Neural-network predictions for possibly hypothetical materials:

1. amorphous SiO₂/HfO₂ stack with an oxide layer whose cations are 50% silver and 50% promethium: ML-DFT-r2SCAN (remark: a learned potential made the glass; this method failed a lab check; the HfO2 is largely crystalline) shift in threshold voltage -0.86 V
2. amorphous SiO2/HfO2 with an oxide layer of 75% Sm and 25% Sn: ML-DFT-r2SCAN (remark: a learned potential made the glass; this method failed a lab check; the HfO2 is largely crystalline) shift in threshold voltage -0.40 V
3. amorphous SiO2/HfO2 with an oxide layer of 75% V and 25% Tc: ML-DFT-r2SCAN (remark: a learned potential made the glass; this method failed a lab check; the HfO2 is largely crystalline) shift in threshold voltage -0.23 V
4. amorphous SiO₂/HfO₂ stack with an oxide layer whose cations are 50% actinium and 50% samarium: ML-DFT-r2SCAN (remark: a learned potential made the glass; this method failed a lab check; the HfO2 is largely crystalline) shift in threshold voltage -0.56 V
5. a-SiO₂/a-HfO₂ interface with Na–Dy oxide interlayer (cation ratio 50:50, total cation dose 3.6×10¹⁴ cm⁻²): ML-DFT-r2SCAN (remark: a learned potential made the glass; this method failed a lab check; the HfO2 is largely crystalline) shift in threshold voltage -1.08 V
6. amorphous SiO2/HfO2 with an oxide layer of 75% Dy and 25% W: ML-DFT-r2SCAN (remark: a learned potential made the glass; this method failed a lab check; the HfO2 is largely crystalline) shift in threshold voltage -0.27 V
7. amorphous SiO₂/HfO₂ stack with an oxide layer whose cations are 50% gadolinium and 50% tantalum: ML-DFT-r2SCAN (remark: a learned potential made the glass; this method failed a lab check; the HfO2 is largely crystalline) shift in threshold voltage -0.21 V
8. amorphous SiO₂/HfO₂ stack with an oxide layer whose cations are 75% tin and 25% holmium: ML-DFT-r2SCAN (remark: a learned potential made the glass; this method failed a lab check; the HfO2 is largely crystalline) shift in threshold voltage -0.09 V
9. amorphous SiO₂/HfO₂ stack with an oxide layer whose cations are 75% europium and 25% polonium: ML-DFT-r2SCAN (remark: a learned potential made the glass; this method failed a lab check; the HfO2 is largely crystalline) shift in threshold voltage -0.71 V
10. amorphous SiO₂/HfO₂ stack with an oxide layer whose cations are 75% yttrium and 25% dysprosium: ML-DFT-r2SCAN (remark: a learned potential made the glass; this method failed a lab check; the HfO2 is largely crystalline) shift in threshold voltage -0.39 V
11. amorphous SiO₂/HfO₂ stack with an oxide layer whose cations are 75% molybdenum and 25% gadolinium: ML-DFT-r2SCAN (remark: a learned potential made the glass; this method failed a lab check; the HfO2 is largely crystalline) shift in threshold voltage -0.27 V
12. amorphous SiO₂/HfO₂ stack with an oxide layer whose cations are 50% gallium and 50% strontium: ML-DFT-r2SCAN (remark: a learned potential made the glass; this method failed a lab check; the HfO2 is largely crystalline) shift in threshold voltage -0.62 V
13. amorphous SiO₂/HfO₂ stack with an oxide layer whose cations are 50% tungsten and 50% tantalum: ML-DFT-r2SCAN (remark: a learned potential made the glass; this method failed a lab check; the HfO2 is largely crystalline) shift in threshold voltage -0.22 V
14. amorphous SiO₂/HfO₂ stack with an oxide layer whose cations are 75% lutetium and 25% bismuth: ML-DFT-r2SCAN (remark: a learned potential made the glass; this method failed a lab check; the HfO2 is largely crystalline) shift in threshold voltage -0.41 V
15. amorphous SiO2/HfO2 with an oxide layer of 75% Zr and 25% Ge: ML-DFT-r2SCAN (remark: a learned potential made the glass; this method failed a lab check; the HfO2 is largely crystalline) shift in threshold voltage -0.09 V
16. amorphous SiO₂/HfO₂ stack with an oxide layer whose cations are 75% samarium and 25% scandium: ML-DFT-r2SCAN (remark: a learned potential made the glass; this method failed a lab check; the HfO2 is largely crystalline) shift in threshold voltage -0.42 V